Surrogate-model predictions

ML-r2SCAN predicts that interstitial Ni diffusion in Al2O3 in R-3c (corundum, charge +3) has a migration barrier of 3.44 eV.